Surrogate-model predictions

ML-predicted r²SCAN run on ZnSe in F-43m, Be migration by the interstitial mechanism, zinc-blende, charge +2 finished: migration barrier = 0.6 eV
ML-estimated HSE06 run on wurtzite AlN in #186, defect pair of interstitial O and an In dopant on an Al site (remark: shallow levels aren't counted) finished: E(2-/0) - E_VBM = 2.98 eV